Machine-learning estimates, not calculations

1. P63/mmc Ti2AlN(0001) on Pm-3m MgPd(111): ML-predicted r2SCAN+rVV10 work of separation 3.66 J/m²